1. SiTeO₅ (P2₁): ML-r2SCAN meta-GGA mean lattice thermal conductivity with one isotope of each element at 300 K by the Boltzmann equation in r2SCAN 8 W/(m K)
2. RhGaO3 (R-3c), at 300 K: ML-r2SCAN meta-GGA isotopically pure lattice thermal conductivity 25 W/(m K)
3. GaMo₂O₅ (P1̄), at 300 K: ML-r2SCAN+U isotopically pure lattice thermal conductivity 10 W/(m K)
4. ordered Mg₀.₂₅Cd₀.₇₅Se (P4̄3m), at 300 K: ML-r2SCAN+rVV10 isotopically pure lattice thermal conductivity 5 W/(m K)
5. CuAu₂TaSe₄ (P4̄2m), temperature: 300: ML-r2SCAN+rVV10 mean lattice thermal conductivity with one isotope of each element at 300 K by the Boltzmann equation in r2SCAN 1.7 W/(m K)
6. K₃WN₃ (Cmcm), at 300 K: ML-r2SCAN meta-GGA isotopically pure lattice thermal conductivity 2.1 W/(m K)
7. CaZn₃Se₄ (P4̄3m): ML-r2SCAN meta-GGA mean lattice thermal conductivity with one isotope of each element at 300 K by the Boltzmann equation in r2SCAN 4 W/(m K)
8. Li₄Be₃O₅ (P1̄), at 300 K: ML-r2SCAN meta-GGA isotopically pure lattice thermal conductivity 10 W/(m K)
9. CrTeO6 (R-3), at 300 K: ML-r2SCAN meta-GGA isotopically pure lattice thermal conductivity 22 W/(m K)
10. MgAg2O4 (R3m), at 300 K: ML-r2SCAN meta-GGA isotopically pure lattice thermal conductivity 15 W/(m K)
11. Mg₂As₂O₇ (P2₁): ML-r2SCAN meta-GGA mean lattice thermal conductivity with one isotope of each element at 300 K by the Boltzmann equation in r2SCAN 4 W/(m K)
12. MgCr₄O₁₀ (P1̄), at 300 K: ML-r2SCAN+U isotopically pure lattice thermal conductivity 6 W/(m K)